Estimates, from a fitted model

# ML-estimated elastic constant C44 [GPa]; ML-estimated bulk modulus [GPa]; ML-estimated volume per atom [Å³]; ML-estimated enthalpy of formation ΔH_f [eV/atom]; ML-estimated shear modulus [GPa]
Mg3Al2Ge3O12 90, 161, 9.87, -2.75, 85
MgAl2 25, 62, 18.66, -0.04, 27.6
Ir0.9Fe0.1 (P63/mmc) 230, 325, 13.99, -0.03, 199
MgIrPd 51, 167, 15.46, -0.38, 57
Li3Yb3TlSbF18 26, 49.1, 13.32, -3.43, 24.4
Al0.8Co6.2568Cu0.0632W0.88 160, 209, 11.55, -0.10, 102
CsMgF3 (cesium magnesium fluoride) 23, 44.4, 16.58, -3.56, 26.6
TaTiV 39, 142, 16.69, -0.03, 40.0
ErSnBrO3 21, 79, 16.98, -2.63, 36.0
ScAlCo2 110, 157, 13.30, -0.50, 98
Tb2Zr2O7 90, 170, 13.25, -3.84, 91
CaCoSeO 25, 61, 18.27, -1.75, 28.3
Ta0.76W0.24 80, 217, 17.44, -0.05, 81
Cu0.9Pt0.1 76, 156, 12.17, -0.07, 54
MgClF (magnesium chloride fluoride) 24, 49.7, 16.23, -3.04, 29.4
Sn0.94Ba0.06O 30, 34.2, 18.68, -1.56, 25.2
Ce2Ge2O7 50, 124, 13.77, -2.93, 53
La1.92Sr0.08CuO4 (I4/mmm) 62, 137, 13.84, -2.95, 70
Sr2TaCl3O3 26, 57, 18.75, -3.03, 28.8
Lu2TeO2 25, 93, 18.18, -3.15, 44.2
Ag0.98Rb0.02GaO2 16, 166, 12.32, -1.47, 47.7
Sr0.24Ba2.76CoNb2O9 71, 142, 13.68, -2.99, 74
Rb4ZnCl6 6.1, 15.3, 31.1, -2.10, 8.0
TmSn2HgMo6 69, 158, 18.12, -0.10, 74